Estimated by a model fitted to DFT

| Compound | Functional | Remark | Result |
|---|---|---|---|
| P6/mmm YCu$_{5}$(0001)/I$\bar{4}$2m Cu$_{2}$HgSiTe$_{4}$(110) junction | ML-estimated r²SCAN+rVV10 | this method failed a lab check: work of separation | work of separation per unit area 1.86 J/m² |
| P$\bar{3}$m1 SrMg$_{2}$Sb$_{2}$(0001)/P6$_{3}$mc CdBr$_{2}$(0001) [4H polytype] junction | ML-estimated r²SCAN+rVV10 | - | work of separation per unit area 0.29 J/m² |
| Pnma MgB$_{4}$(101)/Immm Na$_{2}$PtO$_{2}$(001) junction | ML-estimated r²SCAN+rVV10 | - | work of separation per unit area 1.68 J/m² |
| Pnma NiSi(001)/P6$_{3}$/mmc Zr(0001) junction | ML-estimated r²SCAN+rVV10 | - | work of separation per unit area 4.49 J/m² |
| F$\bar{4}$3m InP(111)B/R$\bar{3}$ MgPdF$_{6}$(0001) junction | ML-estimated r²SCAN+rVV10 | - | work of separation per unit area 1.26 J/m² |
| I4/mmm Na$_{3}$PaF$_{8}$(110)/I4$_{1}$/amd TiO$_{2}$(101) junction | ML-estimated r²SCAN+rVV10 | - | work of separation per unit area 0.49 J/m² |
| Im$\bar{3}$m Ir$_{3}$Ge$_{7}$(100)/Fm$\bar{3}$m HfN(100) junction | ML-estimated r²SCAN+rVV10 | - | work of separation per unit area 2.2 J/m² |
| Fm$\bar{3}$m Na$_{2}$O(111)/P6$_{3}$mc ZnS(0001)B junction | ML-estimated r²SCAN+rVV10 | - | work of separation per unit area 0.38 J/m² |
| Pm$\bar{3}$m LaSn$_{3}$(110)/I$\bar{4}$2m Cu$_{2}$ZnSiTe$_{4}$(110) junction | ML-estimated r²SCAN+rVV10 | this method failed a lab check: work of separation | work of separation per unit area 1.06 J/m² |
| Fm$\bar{3}$m Co(110)/Pm$\bar{3}$m SrHg(100) junction | ML-estimated r²SCAN+rVV10 | - | work of separation per unit area 2.13 J/m² |
| F$\bar{4}$3m NbFeSb(110)/Pmc2$_{1}$ ScAlN$_{2}$(010) [wurtzite (10-10)] junction | ML-estimated r²SCAN+rVV10 | - | work of separation per unit area 2.09 J/m² |
| P2$_{1}$3 CoSi(100)/Pm$\bar{3}$m TiRe(110) junction | ML-estimated r²SCAN+rVV10 | - | work of separation per unit area 4.77 J/m² |
| Mo(110)/LaPO$_{4}$(001) interface | ML-estimated r²SCAN+rVV10 | this method failed a lab check: a work of adhesion's change between two substrates | interface separation energy 1.1 J/m² |
| I4/m Nb21S8(100) on P3121 Se(10-10) | ML-estimated r²SCAN+rVV10 | this method failed a lab check: work of separation | work of separation per unit area 2.8 J/m² |
| F$\bar{4}$3m InAs(110)/Fm$\bar{3}$m RbBr(110) junction | ML-estimated r²SCAN+rVV10 | - | work of separation per unit area 0.23 J/m² |
| Pbcn Mo$_{2}$C(101)/I4/mmm MoSi$_{2}$(101) junction | ML-estimated r²SCAN+rVV10 | - | work of separation per unit area 4.05 J/m² |
| P6/mmm LaGa$_{2}$(10$\bar{1}$2)/Pm$\bar{3}$m VIr$_{3}$(100) junction | ML-estimated r²SCAN+rVV10 | - | work of separation per unit area 3.67 J/m² |
| I4/mcm Ir$_{3}$Si(001)/I$\bar{4}$3d Sc$_{4}$C$_{3}$(100) junction | ML-estimated r²SCAN+rVV10 | this method failed a lab check: work of separation | work of separation per unit area 3.9 J/m² |
| Fm-3m Cu(100) on Fd-3m LaPt2(111) | ML-estimated r²SCAN+rVV10 | - | work of separation per unit area 2.83 J/m² |
| Pm-3m SrMg(100) on P6/mmm NbAu2(10-11) | ML-estimated r²SCAN+rVV10 | - | work of separation per unit area 2.67 J/m² |
| I4/mcm Mo$_{5}$Si$_{3}$(101)/I4/mmm KAgO(101) junction | ML-estimated r²SCAN+rVV10 | this method failed a lab check: work of separation | work of separation per unit area 1.78 J/m² |
| Cmcm Hf3AlN(021) on P63/mmc Hf(10-10) | ML-estimated r²SCAN+rVV10 | - | work of separation per unit area 4.72 J/m² |
| R$\bar{3}$ Y$_{6}$WO$_{12}$(10$\bar{1}$1)/I4/mmm OsAl$_{2}$(001) junction | ML-estimated r²SCAN+rVV10 | - | work of separation per unit area 1.95 J/m² |
| Fm$\bar{3}$m CoSi$_{2}$(110)/P$\bar{3}$m1 Ni$_{2}$In$_{3}$(0001) junction | ML-estimated r²SCAN+rVV10 | - | work of separation per unit area 2.25 J/m² |